These calculated values have been blurred a little, so none is exact

approximate HSE06 predicts that the Sn_Hf–N_O center in monoclinic HfO2 has a complex binding energy (N_O^•• + Sn_Hf^× → (N_O-Sn_Hf)^••, positive means attraction) of 0.26 eV.